Compound; Symmetry; Method; Shear modulus [GPa]
PdAgGa6; P-6m2; ML-r2SCAN; 20